Estimated by a model fitted to DFT

4H-SiC (P63mc), Cl on C's site next to vanadium (V, which isn't a vacancy) on C's site by estimated HSE06 => pair binding energy (Cl(C)^{-1} + vanadium(C)^{-1} ⇌ (Cl(C)–vanadium(C))^{-2}, energy cost of separating the pair) 0.52 eV
alpha-quartz silicon(IV) oxide, Be(i)-K(i) pair by ML-HSE06 => pair binding energy (Be(i)^{0} + K(i)^{+1} ⇌ (Be(i)–K(i))^{+1}, energy cost of separating the pair) 0.91 eV
monoclinic zirconium(IV) oxide (P21/c), S(O)-Ti(Zr) pair by ML-predicted HSE06 => pair binding energy (neutral pair from neutral constituents, energy cost of separating the pair) 0.64 eV
ceria (ceric oxide) (Fm-3m), N(O)-Fe(i) pair by surrogate HSE06 => pair binding energy (N(O)^{-1} + Fe(i)^{+2} ⇌ (N(O)–Fe(i))^{+1}, energy cost of separating the pair) 1.15 eV
2H-tungsten(IV) selenide (P63/mmc), Ba(W)-V(Se) pair by ML-HSE06 => pair binding energy (Ba(W)^{0} + V(Se)^{0} ⇌ (Ba(W)–V(Se))^{0}, energy cost of separating the pair) 1.79 eV
α-aluminum(III) oxide, Be(Al)-Cu(i) pair by ML-estimated HSE06 (remark: shallow levels aren't counted) => E(0/-2) - E_VBM 7.64 eV
rock-salt magnesium monoxide, Ga(Mg)-Fe(i) pair by ML-HSE06 => pair binding energy (Fermi energy at mid-gap, energy cost of separating the pair) -0.3 eV
zinc-blende gallium monoarsenide (F-43m), Be(Ga)-La(Ga) pair by ML-HSE06 => pair binding energy (neutral pair from neutral constituents, energy cost of separating the pair) 0.21 eV
2H-tungsten(IV) sulfide (P63/mmc), Na(W)-Se(S) pair by ML-predicted HSE06 => pair binding energy (Na(W)^{-3} + Se(S)^{0} ⇌ (Na(W)–Se(S))^{-3}, energy cost of separating the pair) -0.07 eV
diamond (carbon), Ag(C)-C(i) pair by surrogate HSE06 => pair binding energy (Ag(C)^{-2} + C(i)^{0} ⇌ (Ag(C)–C(i))^{-2}, energy cost of separating the pair) 3.52 eV
zinc-blende ZnSe (F-43m), Cl on Se's site next to W on Zn's site by ML-predicted HSE06 => pair binding energy (Fermi energy at the conduction band edge, energy cost of separating the pair) 0.9 eV
diamond-cubic elemental silicon, C–vacancy pair moving on the Si sublattice, 2- charge state by ML-r2SCAN => migration barrier 2.55 eV
GaP (F-43m), C migration by the vacancy mechanism, zinc-blende, on P's site, paired with a vacancy of P, charge +2 by ML-r2SCAN => migration barrier 2.46 eV
β-Ga2O3 (C2/m), Te on O's site next to a vacancy of Ga by surrogate HSE06 (remark: shallow levels aren't counted) => E(+3/+1) - E_VBM 2.09 eV
2H-moly disulfide (P63/mmc), B(Mo)-P(S) pair by ML-estimated HSE06 => pair binding energy (neutral pair from neutral constituents, energy cost of separating the pair) 1.21 eV
m-hafnium(IV) oxide, Sr(Hf)-Ni(i) pair by surrogate HSE06 (remark: shallow levels aren't counted) => E_CBM - E(0/-1) 2.93 eV
wurtzite zinc monoxide, C(O)-Ga(O) pair by surrogate HSE06 (remark: shallow levels aren't counted) => E_CBM - E(0/-1) 0.22 eV
zinc-blende ZnS (F-43m), C(S)-H(i) pair by ML-estimated HSE06 (remark: shallow levels aren't counted) => E(+1/0) - E_VBM 0.4 eV
orthorhombic disilicon dinitride oxide, Cl–vacancy pair moving on the N sublattice, 1+ charge state by ML-predicted r2SCAN => migration barrier 4.62 eV
SnO2 (P42/mnm), K migration by the interstitial mechanism, rutile, charge +1 by surrogate HSE06 => migration barrier 0.34 eV
alpha-quartz GeO2 (P3121), As on O's site next to interstitial Cu by ML-predicted HSE06 => pair binding energy (As(O)^{+2} + Cu(i)^{+2} ⇌ (As(O)–Cu(i))^{+4}, energy cost of separating the pair) -0.97 eV
zinc-blende CdTe (F-43m), S on Te's site next to Se on Te's site by estimated HSE06 => pair binding energy (neutral pair from neutral constituents, energy cost of separating the pair) 0.04 eV
cubic calcium difluoride, Ca(F)-N(F) pair by estimated HSE06 => pair binding energy (Fermi energy at mid-gap, energy cost of separating the pair) 4.06 eV
beta-trisilicon tetranitride (P63/m), Li(Si)-Mg(Si) pair by ML-estimated HSE06 => pair binding energy (Li(Si)^{+1} + Mg(Si)^{0} ⇌ (Li(Si)–Mg(Si))^{+1}, energy cost of separating the pair) 1.88 eV